# Values estimated by a neural network for possibly hypothetical materials (not first-principles results)

With ML-r2SCAN+U, we obtain for MgMn(SO4)2 [I-4m2, tetragonal] an in-plane (ab) hole effective mass of 4.9 m0.
Calculations on the strontium nickel rhodium oxide Sr2NiRhO6 [P1, triclinic] with ML-r2SCAN+U yield a largest sphere-integrated spin magnetisation of 1.59 μB.
With ML-DFT-r2SCAN, we obtain for strontium chromate [Cmcm, orthorhombic] a F_vib(1000 K) of -245 meV/atom.
Calculations on ordered PdIn0.5Ga0.5 [R-3m, rhombohedral] with ML-DFT-r2SCAN yield a lowest plasmon excitation energy of 12.5 eV.